These calculated values have been blurred a little, so none is exact

polar orthorhombic HfO2, Sc_Hf-Ti_Hf pair | approximate HSE06 (remark: some electrons of Sc_Hf–Ti_Hf(-6) may be the host's own; Sc_Hf–Ti_Hf(-6) may not be converged) | energy gain upon Sc_Hf(-1) + Ti_Hf(-2) + 3 e⁻ → Sc_Hf–Ti_Hf(-6): -0.47 eV
alpha-Al2O3, N replacing an O atom beside substitutional C on the O sublattice | approximate HSE06 | neutral complex dissociation energy: 2.42 eV
4H-SiC, Si_C-F_i complex | approximate HSE06 | charge transition level (+3/+1) below the conduction band minimum: 2.21 eV
Hf0.5Zr0.5O2 in hafnia's polar orthorhombic form, with Hf and Zr in alternate (001) planes, Al in place of one Zr atom next to a Ga atom occupying a Hf site | approximate HSE06 (remark: the host may rearrange around Al_Zr–Ga_Hf(+1); the host may rearrange around Al_Zr(+1); the host may rearrange around Ga_Hf(+1)) | binding energy for E_F pinned at the host's own trapped hole's level: 0.82 eV